compound & space group & theory & remark & d(log moment)/d(log volume) \\
\hline
CoNb2O5Ta & Amm2 & ML-r2SCAN+U & - & 0.5 \\
Cu$_4$MgGe & F-43m & ML-r²SCAN & - & 1.6 \\
Ni$_2$MgY$_2$ & P-6m2 & ML-r²SCAN & - & 3.1 \\
RuAgBa$_2$O$_6$ & C2/m & ML-r²SCAN & - & 0.2 \\
Rh$_2$Mn & P-3m1 & ML-r²SCAN & - & 0.8 \\
WFe$_2$Cd$_2$Ta$_2$Ca$_2$O$_{15}$ & R3 & ML-r2SCAN+U & - & 0.1 \\
CdFeS5Tb2 & P1 & ML-r²SCAN & 4f moments left out & 0.1 \\
In$_4$V$_3$Ti$_3$Ca$_{17}$O$_{38}$ & P2$_1$/c & ML-r²SCAN & - & 0.4 \\
MgMnTi$_2$ & Fm-3m & ML-r²SCAN & - & 2.8 \\
MnCa$_2$As$_2$ & Ibam & ML-r2SCAN+rVV10 & - & 0.3 \\
Ni$_{13}$Fe$_2$ & P-1 & ML-r²SCAN & - & 0.5 \\
W$_7$Re$_{10}$V$_2$Zr$_9$ & Fm-3m & ML-r²SCAN & - & 7.5 \\
CdCr$_3$P$_4$O$_{16}$ & Pm & ML-r2SCAN+U & - & 0.1 \\
TiMnAs2 & Pmn21 & ML-r²SCAN & - & 1.1 \\
Ba2CaV2Ti4O14 & P1 & ML-r2SCAN+U & - & 0.3 \\
MnAs$_2$P$_2$S$_2$ & C2 & ML-r2SCAN+rVV10 & - & 0.2 \\
Ni$_2$Ca$_3$O$_6$ & R-3c & ML-r2SCAN+U & - & 0.4 \\
IrCu$_5$Cr$_2$ & Amm2 & ML-r²SCAN & - & 0.9 \\
PtNi$_2$In & P4/mmm & ML-r²SCAN & - & 1.3 \\
Sn$_2$V$_2$TaC$_2$ & R-3m & ML-r²SCAN & - & 6.6 \\
BiMn(PS4)2 & I-4m2 & ML-r2SCAN+U & - & 0.2 \\
PtMnAs & P-62m & ML-r²SCAN & - & 0.5 \\
Ba3CrTl2O9 & C2/m & ML-r2SCAN+U & - & 0.5 \\
BaCdV(PO4)2 & P-1 & ML-r2SCAN+U & - & 0.0 \\
V$_3$Na$_5$F$_{14}$ & Cccm & ML-r2SCAN+U & - & 0.0 \\
ZrMnFe4 & F-43m & ML-r²SCAN & - & 0.7 \\
NiO4Tb2 & I4/mmm & ML-r2SCAN+U & 4f moments left out & 0.1 \\
Au$_2$Ni$_3$Fe$_3$ & Pmmm & ML-r²SCAN & - & 0.4 \\
CuCrO4 & Cmcm & ML-r2SCAN+U & - & 0.0 \\
CuCo$_7$Ga$_9$CrSc$_2$ & Amm2 & ML-r²SCAN & - & 1.8 \\
Rh$_4$NiHfMg$_2$ & P4/mmm & ML-r²SCAN & - & 0.9 \\
Zn$_3$FeV$_{12}$ & Pmmm & ML-r²SCAN & - & 6.7 \\